Estimated by a model fitted to DFT

{"compound": "theta-Al2O3", "system": "vacancy of Al next to interstitial C", "method": "ML-predicted HSE06", "remark": "shallow levels aren't counted", "position of the -1/-2 level above the VBM [eV]": 3.55}
{"compound": "beta-Ga2O3", "system": "Ca replacing a Ga atom paired with Cd substituting for Ga", "method": "estimated HSE06", "remark": "shallow levels aren't counted", "transition level for -1/-2 relative to the VBM [eV]": 1.52}
{"compound": "polar orthorhombic HfO2", "system": "Mn on Hf's site next to Nb on Hf's site", "method": "ML-HSE06", "neutral-state association energy [eV]": 2.01}
{"compound": "monoclinic ZrO2", "space_group": "P21/c", "system": "Fe on the Zr sublattice and substitutional Si on the Zr site side by side", "method": "estimated HSE06", "defect-pair binding energy for Fe_Zr(+1) + Si_Zr(+1) → Fe_Zr–Si_Zr(+2) [eV]": 0.16}